Properties predicted by machine learning for known or invented materials:

crystal; symmetry; functional; result
La2Ir2Sn; C2/c; ML-r2SCAN meta-GGA; longitudinal elastic wave velocity (vl) 3.63 km/s
MgSrCa2S4; Imma; ML-HSE06 hybrid DFT; refractive index anisotropy (Δn) 0.002
Co3Rh4Pt; P-6m2; ML-r2SCAN meta-GGA; magnitude of the spin polarisation P at the Fermi energy 40.1 %
YMn4Pb3Au3O18; P-4m2; ML-r2SCAN meta-GGA; volume-specific absorption cross-section σ_abs/V of a small sphere in H₂O (700–1350 nm) 6.58 μm²/μm³